Estimated by a model fitted to DFT

WP2(010) (Cmc21)/PbCl2(100) (Pnma) interface by estimated r2SCAN+rVV10 (remark: this method failed a lab check: work of separation) => work of separation per unit area 0.4 J/m^2
P63/mmc WB2(0001) on Pm-3m NdHg(100) by estimated r2SCAN+rVV10 => work of separation per unit area 3.5 J/m^2
TiSi2(010) (Cmcm)/BeP2(110) (C2/c) interface by estimated r2SCAN+rVV10 (remark: this method failed a lab check: work of separation) => work of separation per unit area 1.7 J/m^2
Sr(0001) (P63/mmc)/CuAu3(111) (Pm-3m) interface by estimated r2SCAN+rVV10 => work of separation per unit area 2.3 J/m^2
TiAl(001) (P4/mmm)/VB2(10-12) (P6/mmm) interface by estimated r2SCAN+rVV10 => work of separation per unit area 5.6 J/m^2
interface between CuPd(110) and Y2SiO5(001) (X2 oxyorthosilicate structure) by estimated r2SCAN+rVV10 (remark: this method failed a lab check: a work of adhesion's change between two substrates) => interface separation energy 1.1 J/m^2
Ti5Se4(100) (I4/m)/Pt6Si5(001) (P21/m) interface by estimated r2SCAN+rVV10 => work of separation per unit area 1.3 J/m^2
Cmcm CaAg(010) on I4/mcm CuAl2(101) by estimated r2SCAN+rVV10 => work of separation per unit area 1.8 J/m^2